Estimated by a model fitted to DFT

Q: What does estimated r2SCAN+rVV10 give for CuScO2(10-10) (P6_3/mmc) on a MoSe2(0001) (P6_3/mmc) substrate?
A: The work of separation W_sep is 0.4 J/m^2.

Task: estimate the estimated r2SCAN+rVV10 result for Fe4N(111) (Pm-3m) on a ThTe(111) (Pm-3m) substrate.
Answer: work of separation W_sep 3.01 J/m^2

Q: What does estimated r2SCAN+rVV10 give for HfB2(10-11) (P6/mmm) on a RuAl(110) (Pm-3m) substrate?
A: The work of separation W_sep is 4.65 J/m^2.

Q: What does estimated r2SCAN+rVV10 give for NbAu2(11-20) (P6/mmm) on a LaNi2(100) (Fd-3m) substrate?
A: The work of separation W_sep is 3.36 J/m^2.

Task: estimate the estimated r2SCAN+rVV10 result for WSi2(101) (I4/mmm) on a NbP(001) (I4_1md) substrate.
Answer: work of separation W_sep 4.2 J/m^2

Q: What does estimated r2SCAN+rVV10 give for W(111) (Im-3m) on a CoSi2(110) (Fm-3m) substrate?
A: The work of separation W_sep is 4.41 J/m^2.

Task: estimate the estimated r2SCAN+rVV10 result for Ra(110) (Im-3m) on a RhSi(110) (P2_13) substrate.
Answer: work of separation W_sep 1.83 J/m^2

Task: estimate the estimated r2SCAN+rVV10 result for BaMg2P2(10-11) (P-3m1) on a SrSe(100) (Fm-3m) substrate.
Answer: work of separation W_sep 0.81 J/m^2